Surrogate-model predictions

Task: estimate the ML-r²SCAN+rVV10 result for the orthorhombic TaNi3(010)/tetragonal CdZnTe2(112) [zincblende (110)] interface (remark: this method failed a lab check: work of separation).
Answer: work per unit area to separate the interface into two free surfaces 2.3 J/m²

Task: estimate the ML-r²SCAN+rVV10 result for the rhombohedral NaErS2(10-14)/perovskite NdScO3(001) interface.
Answer: work per unit area to separate the interface into two free surfaces 1.1 J/m²

Q: What does ML-r²SCAN+rVV10 give for the orthorhombic Sb2Se3(100)/TiO2(112) (I4_1/amd) interface?
A: The work per unit area to separate the interface into two free surfaces is 0.3 J/m².

Task: estimate the ML-r²SCAN+rVV10 result for Fm-3m LiI(110) on Pbam Ca2SnO4(010).
Answer: work per unit area to separate the interface into two free surfaces 1.1 J/m²

Q: What does ML-r²SCAN+rVV10 give for the hexagonal Cr2AlC(0001)/spinel MgIn2S4(100) interface (remark: this method failed a lab check: work of separation)?
A: The work per unit area to separate the interface into two free surfaces is 2.6 J/m².

Task: estimate the ML-r²SCAN+rVV10 result for the α-Al(100)/cubic LaB6(111) interface.
Answer: work per unit area to separate the interface into two free surfaces 1.4 J/m²

Q: What does ML-r²SCAN+rVV10 give for the hexagonal Pt2Si3(0001)/CsCl-type SmRh(111) interface?
A: The work per unit area to separate the interface into two free surfaces is 3.7 J/m².

Task: estimate the ML-r²SCAN+rVV10 result for the hexagonal TaB2(10-11)/L12 Ni3Si(110) interface.
Answer: work per unit area to separate the interface into two free surfaces 4.2 J/m²